Neural-network predictions for possibly hypothetical materials (not calculations):

We ran ML-DFT-r2SCAN on triclinic Ag2Cu3Ge4O12 in No. 2 and found that its mh is 9.2 m0.
When Rb2OsHgH6 in P-3m1 is calculated with ML-DFT-r2SCAN, the mh is 7.9 m0.
When orthorhombic ordered Sr0.5Ca0.5InSN in No. 31 is calculated with ML-DFT-r2SCAN, the mh is 1.26 m0.
When tetragonal Ca2TeF2 in No. 139 is calculated with ML-DFT-r2SCAN, the mh is 0.55 m0.